Neural-network predictions for real and hypothetical materials (not first-principles results)

With ML-r2SCAN meta-GGA, we obtain for W72Hf15Cu13 metallic glass (remark: a learned potential made the glass; the modulus is about 15% above a fully relaxed glass's) a modulus of elasticity of 174 GPa.
With ML-r2SCAN+rVV10 with HSE06 band edges, we obtain for Y(0001) on AlN(10−10) (wurtzite structure) an n-type SBH of 2.38 eV.